Properties predicted by machine learning for possibly hypothetical materials.

| Compound | Functional | Remark | Gate threshold voltage shift [V] |
|---|---|---|---|
| a-SiO2/(Ag,La)O_x/a-HfO2 (interlayer with Ag:La = 50:50 and 10.9×10¹⁴ cations cm⁻²) | ML-r²SCAN | a learned potential made the glass; this method failed a lab check; the HfO2 is largely crystalline | -0.872 |
| a-SiO2/a-HfO2 interface with Ti–Zr oxide interlayer (cation ratio 75:25) | ML-r²SCAN | a learned potential made the glass; this method failed a lab check; the HfO2 is largely crystalline | -0.066 |
| a-SiO2/a-HfO2 interface with Tm–Ce oxide interlayer (cation ratio 75:25) | ML-r²SCAN | a learned potential made the glass; this method failed a lab check; the HfO2 is largely crystalline | -0.341 |
| NdO_x-inserted amorphous SiO2/HfO2 at a cation dose of 3.6×10¹⁴ cm⁻² | ML-r²SCAN | a learned potential made the glass; this method failed a lab check; the HfO2 is largely crystalline | -0.574 |
| a-SiO2/a-HfO2 interface with Ra–Dy oxide interlayer (cation ratio 75:25) | ML-r²SCAN | a learned potential made the glass; this method failed a lab check; the HfO2 is largely crystalline | -0.944 |
| amorphous SiO2/HfO2 with an oxide layer of Th, at 3.6×10¹⁴ cations/cm² | ML-r²SCAN | a learned potential made the glass; this method failed a lab check; the HfO2 is largely crystalline | -0.413 |
| a-SiO2/a-HfO2 interface with In–Sn oxide interlayer (cation ratio 75:25) | ML-r²SCAN | a learned potential made the glass; this method failed a lab check; the HfO2 is largely crystalline | -0.126 |
| amorphous SiO2/HfO2 with an oxide layer of 75% Pa and 25% Al | ML-r²SCAN | a learned potential made the glass; this method failed a lab check; the HfO2 is largely crystalline | -0.107 |
| PmO_x-inserted amorphous SiO2/HfO2 at a cation dose of 10.9×10¹⁴ cm⁻² | ML-r²SCAN | a learned potential made the glass; this method failed a lab check; the HfO2 is largely crystalline | -0.546 |
| a-SiO2/(Ca,La)O_x/a-HfO2 (interlayer with Ca:La = 50:50 and 3.6×10¹⁴ cations cm⁻²) | ML-r²SCAN | a learned potential made the glass; this method failed a lab check; the HfO2 is largely crystalline | -0.789 |
| a-SiO2/a-HfO2 interface with Pm–Ce oxide interlayer (cation ratio 75:25) | ML-r²SCAN | a learned potential made the glass; this method failed a lab check; the HfO2 is largely crystalline | -0.526 |
| a-SiO2/a-HfO2 interface with Ge–Sn oxide interlayer (cation ratio 75:25) | ML-r²SCAN | a learned potential made the glass; this method failed a lab check; the HfO2 is largely crystalline | -0.081 |
| a-SiO2/a-HfO2 interface with In–B oxide interlayer (cation ratio 75:25) | ML-r²SCAN | a learned potential made the glass; this method failed a lab check; the HfO2 is largely crystalline | -0.133 |
| a-SiO2/a-HfO2 interface with Sc–V oxide interlayer (cation ratio 50:50) | ML-r²SCAN | a learned potential made the glass; this method failed a lab check; the HfO2 is largely crystalline | -0.157 |
| a-SiO2/a-HfO2 interface with Lu–P oxide interlayer (cation ratio 50:50) | ML-r²SCAN | a learned potential made the glass; this method failed a lab check; the HfO2 is largely crystalline | -0.267 |
| a-SiO2/a-HfO2 interface with Ho–Ca oxide interlayer (cation ratio 75:25) | ML-r²SCAN | a learned potential made the glass; this method failed a lab check; the HfO2 is largely crystalline | -0.503 |